Provenance: each value below was estimated by a machine-learned model emulating the named method, and none was calculated or measured. Some random noise has been added.

Here the binding energy (positive if they attract) (between neutral defects) for a pair made of interstitial vanadium and interstitial Pt in zinc-blende GaSb is given by estimated HSE06 as about 0.85 eV.
With the estimated HSE06 functional, the binding energy (positive if they attract) (between neutral defects) for Fe_i-P_O in rutile tin dioxide (P42/mnm, No. 136) works out to about 2.2 eV.
What does estimated HSE06 give for the pairing energy (energy cost of separating the pair) for neutral defects of O on F's site next to interstitial Mo in CaF2 (Fm-3m)? 6.6 eV.
The estimated HSE06 result for the binding energy (positive if they attract) (between neutral defects) of the hydrogen-tellurium pair (H_O–Te_O) in rutile TiO2 is -0.5 eV.
The entry for N_i-Sb_Te in ZnTe (zinc telluride) records the estimated HSE06 binding energy (positive if they attract) (between neutral defects) as about 1.4 eV.
Q: What is the estimated HSE06 pair binding energy (neutral charge states, negative if unbound) for one magnesium atom in place of a host W atom and the platinum adatom side by side in monolayer WSe<sub>2</sub>? A: 2.37 eV.
Note on the B-N pair (B_Al–N_O) in θ-alumina: binding energy (neutral pair from neutral constituents, energy released on pairing) with estimated HSE06 is about 0.68 eV.
The short answer is that the estimated HSE06 Eb (> 0 is attractive) for neutral pair from neutral constituents for Si on O's site next to interstitial H in anatase TiO2 (I41/amd) is 0.7 eV.
Property: E<sub>b</sub> (neutral pair from neutral constituents, > 0 is attractive); system: Sb<sub>O</sub>–In<sub>Ga</sub> in beta-Ga<sub>2</sub>O<sub>3</sub> (C2/m); estimated HSE06 value: -1.0 eV.
Question: For an extra nitrogen atom on the monolayer and an extra scandium atom on the monolayer on neighbouring sites in monolayer MoTe<sub>2</sub>, what is the binding energy (neutral pair relative to its separate neutral parts, positive if bound) in estimated HSE06? Answer: about 1.8 eV.
The predicted binding energy of the complex (neutral pair from neutral constituents, positive if bound) for Re on Si's site next to interstitial Co in HfSiO4 (I41/amd), using estimated HSE06, is about 5.2 eV.
The estimated HSE06 value of the pairing energy (energy released on pairing) for neutral pair from neutral constituents for Br_Se-Moᵢ in 2H-tungsten(IV) selenide (P6₃/mmc, No. 194) is about 0.88 eV.
According to estimated HSE06, the pair binding energy (energy released on pairing) for neutral pair from neutral constituents for a phosphorus-on-gallium substitution adjacent to an oxygen vacancy in monoclinic indium gallium zinc oxide (InGaZnO4) (#10, chemically ordered alloy) equals -0.15 eV.
Here the binding energy (positive if they attract) (between neutral defects) for the complex formed by arsenic-site selenium and a hafnium interstitial in cubic gallium arsenide is given by estimated HSE06 as about -0.29 eV.
For the binding energy (positive if they attract) (between neutral defects) for Se on O's site next to interstitial Mn in rutile GeO2 (P42/mnm), the estimated HSE06 value is about 0.1 eV.
